Read every value below as a machine-learned estimate of what the stated method would give, not as a calculation or measurement. Some random noise has been added.

When rock salt-type LiF(110) covered first with 7.2e14 atoms/cm² of C and then with Cu(111) (remark: not checked against measurements) is treated with ML-predicted r2SCAN, the interfacial work of separation (both surfaces relaxed, impurity retained by the one that binds it more strongly) is 0.2 J/m².
This section concerns Pt(111) bonded to LaInO3(001) (orthorhombic perovskite structure) with Zr at 0.36 monolayer coverage in between (remark: this method failed a lab check: a work of adhesion's change between two substrates), whose work of separation in ML-predicted r2SCAN+rVV10 is 2.52 J/m².
Note that the ML-predicted r2SCAN work of separation (relaxed, with the impurity staying on whichever surface gives the lower energy) for Au(111)/C40-type VSi2(0001) with S at 3/4 monolayer coverage between film and substrate (remark: not checked against measurements) is 0.49 J/m².
Question: For an interface holding 7.8e14 Si atoms per square centimetre between Ag(111) and Al-ended 211 MAX-type Ti2AlC(0001) (remark: not checked against measurements), what is the work of separation after relaxation in ML-predicted r2SCAN? Answer: 1.58 J/m².
The ML-predicted r2SCAN+rVV10 value of the film-substrate work of separation (including relaxation, with the impurity remaining on the surface where it is more stable) for an interface holding 3.1e14 atoms/cm² of B between Au(001) and baddeleyite-type HfO2(111) (remark: this method failed a lab check: a work of adhesion's change between two substrates) is about 1.10 J/m2.
Here the work of separation (relaxed, with the impurity staying on whichever surface gives the lower energy) for Pd(111) on PtCoO2(11-20) (delafossite structure) with 1.0e15 H atoms per square centimetre where the two meet (remark: not checked against measurements) is given by ML-predicted r2SCAN as 1.6 J/m².
Evaluating the relaxed work of separation (cost per unit area of detaching the film, with the impurity on the more favourable face) for CuPd(110)/WO2(100) (tugarinovite structure) with 0.17 ML of Cl between film and substrate (remark: this method has passed no lab check, and failed one on pairs that react) with ML-predicted r2SCAN+rVV10 gives 0.73 J/m2.
The relaxed work of separation for Pt(001) on IrO2(100) (rutile structure) with O impurities at 1.2e15 cm⁻² between them (remark: not checked against measurements), according to ML-predicted r2SCAN, is 1.7 J/m².
For reference, the ML-predicted r2SCAN+rVV10 relaxed work of separation for Ti-ended tetragonal perovskite-type PbTiO3(100) covered first with 0.08 ML of O and then with Co(0001) (remark: this method failed a lab check: a work of adhesion's change between two substrates) is 1.4 J/m2.
Going by ML-predicted r2SCAN, the relaxed work of separation (cost per unit area of detaching the film, with the impurity on the more favourable face) for Co(0001) deposited over an amount of H equivalent to 0.75 ML on X1 oxyorthosilicate-type La2SiO5(100) (remark: not checked against measurements) should be about 0.3 J/m².
